Machine-learning estimates, not calculations

At the ML-predicted HSE06 level, barium at a zirconium site paired with substitutional cadmium on the zirconium sublattice in monoclinic ZrO2 (remark: shallow levels aren't counted) shows a -2/-4 level, VBM-referenced of 2.4 eV.

According to estimated r2SCAN, Ru on interstitial sites, q = +4 in SiC [P63mc] (4H) has an activation energy for migration of 3.14 eV.